Neural-network predictions.

When the monoclinic Cr4NaN5 (110) surface (C2/m) is calculated with ML-DFT (r2SCAN), the vacuum work function is 3.6 eV. When the (100) surface of Ba2Zr3Se8 (C2/m) is calculated with ML-DFT (r2SCAN), the E_vac − E_VBM is 3.1 eV. We ran ML-HSE06 with spin–orbit coupling on a CdTe0.625Se0.375/Zn0.5Cd0.5Te heterostructure, coherently strained to (110)-oriented GaSb (remark: this method failed a lab check) and found that its valence-band edge of the first layer above that of the second layer is -0.2 eV. When an As-for-S substitution in tetragonal GaAgSiS4 (I-4) is calculated with ML-r2SCAN with HSE06 band edges (remark: further charges may be stable), the (0/+) charge transition level above the VBM is 0.6 eV.